Estimated by a model fitted to DFT

Within ML-HSE06, a nearest-neighbor pair of a Li_i interstitial and Ag on the Zn site in zinc-blende ZnS is found to have a fixed-charge binding energy for Ag_Zn(-1) + Li_i(+1) → Ag_Zn–Li_i(0) of 0.75 eV.